Estimates, from a fitted model

# ML-estimated average volume per atom [Å³]; ML-estimated bulk modulus [GPa]; ML-estimated enthalpy of formation [eV/atom]
RbH₂B₃S | 15.53 18 -0.47
Ca₂H₁₀S₂O₁₃ | 9.94 41 -1.67
Cs11Fe6Sb9 | 38.5 17 -0.39
Rb₂Sn₂SCl₄O₄ | 24.9 16 -1.68
Al₂₀Cu₂Pr | 17.15 90 -0.16
BeAl₂S₄ | 16.74 90 -1.34
Eu₂Ge₃Co₈ | 14.50 120 -0.35
GaH₄NF₄ | 8.73 33 -1.75